Estimated by a model fitted to DFT

formula; symmetry; case; functional; pairing energy for O_Hf^• + O_i^× -> (O_Hf–O_i)^• (positive if bound) [eV]
monoclinic HfO2; #14; oxygen-on-hafnium antisite next to the oxygen self-interstitial; estimated HSE06 hybrid DFT; 1.04